Predictions of a model fitted to DFT for known or invented materials (not first-principles results)

Q: What does ML-r2SCAN give for a Ni$_2$B contact on GaN(000-1)?
A: The specific interface energy γ$_i$ is 2.09 J/m^2.

Q: What does ML-HSE06 give for amorphous Ge36Si15Sb12Se37 (remark: a learned potential made the glass)?
A: The estimated band gap excluding tail states is 1.63 eV.

Task: estimate the ML-r2SCAN with HSE06 band edges result for a Pd$_3$Sn contact on GaAs(001) (remark: this method failed a lab check).
Answer: Schottky barrier Φ$_n$ 0.70 eV

Q: What does ML-r2SCAN+rVV10 with HSE06 band edges give for an iron dopant on a tungsten site (Fe$_{\mathrm{W}}$) in WMoO$_2$S$_2$ [P-6m2] (remark: further charges may be stable)?
A: The (+/0) level relative to the valence band maximum is 0.28 eV.

Task: estimate the ML-r2SCAN result for a single C ↔ H site swap in C$_5$H$_9$N$_3$ [P2$_1$2$_1$2$_1$] (charge: 0).
Answer: ΔE for site exchange of a nearby atom pair 0.95 eV

Q: What does ML-r2SCAN give for the (013) surface of Li6Hf2Be3Zn4O14 [Fddd]?
A: The E$_{surf}$ is 1.08 J/m^2.

Q: What does ML-r2SCAN give for Rb2CaZn3F12 [R-3m]?
A: The estimated band gap is 0.00 eV.

Q: What does ML-r2SCAN give for the (110) surface of CsBaBiTeO$_6$ [F-43m]?
A: The E$_{surf}$ is 0.71 J/m^2.

Q: What does ML-r2SCAN give for the (110) surface of CaSc$_4$Ga$_5$ [P4/mmm]?
A: The work function φ is 3.67 eV.

Task: estimate the ML-r2SCAN result for La$_2$In$_3$Ga$_2$Sn$_4$Au$_4$ [Amm2].
Answer: bulk modulus B$_0$ 73 GPa

Task: estimate the ML-r2SCAN result for CuIn$_8$(PF$_6$)$_7$F$_6$ [P1] (remark: without LO-TO splitting).
Answer: maximum zone-center phonon frequency (no LO-TO splitting) 928 cm⁻¹

Task: estimate the ML-r2SCAN result for a RuAl contact on Ga$_2$AsP(110).
Answer: specific interface energy γ$_i$ 0.93 J/m^2

Q: What does ML-r2SCAN+D3 give for melt-quenched amorphous Si$_{12}$Sb$_9$Te$_{79}$ (at.%) (remark: a learned potential made the glass)?
A: The formation energy per atom is 0.06 eV per atom.

Q: What does ML-r2SCANh give for Ba$_3$ZnTa$_2$Te$_9$ [P6$_3$/mmc]?
A: The optical permittivity ε$_{opt}$ is 10.6.

Q: What does ML-r2SCAN+rVV10 give for Ta-terminated Ta$_2$N(0001) (ε-Fe2N structure) with a Mo(110) overlayer (remark: this method failed a lab check)?
A: The work of separation W$_{sep}$ is 6.02 J/m^2.

Task: estimate the ML-r2SCAN+rVV10 result for O$_{28}$H$_{20}$N$_2$ [P-1].
Answer: hole effective mass 23.4 m₀